- Cu3Au(111) on ZrO2(111) (baddeleyite structure): ML-r2SCAN+rVV10 (remark: this method failed a lab check) interfacial work of separation 0.9 J m⁻²
- Nb(110) bonded to NbSi2(0001) (C40 type): ML-r2SCAN+rVV10 (remark: this method failed a lab check) interfacial work of separation 4.8 J m⁻²
- Ru(0001) bonded to HfSi2(101) (C49 type): ML-r2SCAN+rVV10 (remark: this method failed a lab check) interfacial work of separation 4.4 J m⁻²
- W(110) bonded to LaOCl(001) (matlockite type): ML-r2SCAN+rVV10 (remark: this method failed a lab check) interfacial work of separation 0.6 J m⁻²
- Ag(001) on Ti-ended Ti5Si3(0001) (Mn5Si3 structure): ML-r2SCAN+rVV10 (remark: this method failed a lab check) interfacial work of separation 2.4 J m⁻²
- Al(111) bonded to ZnO(11−20) (wurtzite type): ML-r2SCAN+rVV10 (remark: this method failed a lab check) interfacial work of separation 1.5 J m⁻²
- Mo(110) bonded to ThO2(111) (fluorite type): ML-r2SCAN+rVV10 (remark: this method failed a lab check) interfacial work of separation 1.5 J m⁻²
- Re(0001) bonded to CoSi(110) (FeSi type): ML-r2SCAN+rVV10 (remark: this method failed a lab check) interfacial work of separation 4.2 J m⁻²
- Pt3Sn(111) bonded to CaCO3(10−14) (calcite type): ML-r2SCAN+rVV10 (remark: this method failed a lab check) interfacial work of separation 0.7 J m⁻²
- Re(0001) bonded to GaPO4(01−12) (berlinite type): ML-r2SCAN+rVV10 (remark: this method failed a lab check) interfacial work of separation 1.5 J m⁻²
- Sn(100) bonded to LaScO3(001) (orthorhombic perovskite type): ML-r2SCAN+rVV10 (remark: this method failed a lab check) interfacial work of separation 0.8 J m⁻²
- Y(0001) bonded to LaScO3(010) (orthorhombic perovskite type): ML-r2SCAN+rVV10 (remark: this method failed a lab check) interfacial work of separation 2.4 J m⁻²
- Ce(001) bonded to YVO4(100) (zircon type): ML-r2SCAN+rVV10 (remark: this method failed a lab check) interfacial work of separation 1.6 J m⁻²
- Re(0001) on Na2O(111) (antifluorite structure): ML-r2SCAN+rVV10 (remark: this method failed a lab check) interfacial work of separation 0.6 J m⁻²
- Ag(001) bonded to LiTaO3(11−20) (lithium niobate type): ML-r2SCAN+rVV10 (remark: this method failed a lab check) interfacial work of separation 0.7 J m⁻²
- Ce(111) bonded to Ta-ended TaN(0001) (ε-TaN structure): ML-r2SCAN+rVV10 (remark: this method failed a lab check) interfacial work of separation 4.1 J m⁻²